Estimates, from a fitted model

# ML-estimated dielectric constant; ML-estimated atomic volume [Å³]
BiCuGd5O10: 20.8 14.12
Ta$_6$Zn$_4$N$_{12}$O: 34.3 11.46
LiClO$_3$: 5.7 12.67
Na$_4$Zr$_5$O$_{12}$: 24.1 13.08
Mg4Nb2S9: 15.5 19.81
SmFe0.03Co0.97O3: 18.4 10.62
Ca$_3$B$_3$N$_5$: 10.2 13.12
Te$_3$P$_2$: 87 27.5
BaTi$_4$Cu$_3$O$_{12}$: 119 10.62
CsRbMo$_3$O$_{10}$: 10.9 17.25
Ba$_2$Y$_{0.06}$Ho$_{0.94}$NbCe$_{0.018}$O$_{6.04}$: 40.2 15.02
Ba$_2$Nb$_2$O$_7$: 52 14.53
Zr$_{0.9608}$Y$_{0.0392}$S$_{1.9804}$: 30.6 22.6
Ba$_3$Dy$_2$S$_5$I$_2$: 12.7 31.0
NiCO$_{2.55}$S$_{0.45}$: 6.9 10.78
hexagonal CsSc(SO$_3$)$_2$ (space group No. 186): 7.7 16.60
PbSn0.4Ti0.6O3: 702 13.14
Ba2GdTaO6: 38.5 15.35
tetragonal TaTi$_{0.9}$Pt$_{0.1}$AlO$_6$ (space group No. 136): 31.0 10.37
RbLa$_2$Cl$_7$: 8.9 28.4
Gd12GeO20: 16.3 14.74
K2Pt0.9O0.1Br4: 5.7 33.8
K$_2$PtBr$_{3.95}$I$_{0.05}$: 5.6 34.1
Zn$_{0.2}$Fe$_{0.8}$Se: 12.3 20.9
HfFeS3: 19.6 19.26
ScAgP$_2$O$_7$: 9.5 12.66
Ba$_3$Co$_2$O$_6$: 15.2 15.59
Sc$_2$Sn$_2$O$_7$: 21.3 11.59
SrW(BO3)2 (space group R-3): 9.0 11.67
Rb$_4$Na$_2$WO$_6$: 8.9 18.80
Y2Hg3S4O18: 10.5 12.81
Ba2CaGe2O7 (space group P-421m): 10.0 16.54